# Values estimated by a neural network for possibly hypothetical materials

Calculations on the (111) surface of CoZnB in P21/m with ML-BEEF-vdW, on RPBE's structures yield a BEEF-vdW carbon adsorption energy E_ads of 2.48 eV.
Calculations on the (111) facet of ScPd2 in Fd-3m with an ML model of the study of adsorption in HSE06 (starting from r2SCAN's structures) yield an E_ads of OH (HSE06) of -1.89 eV.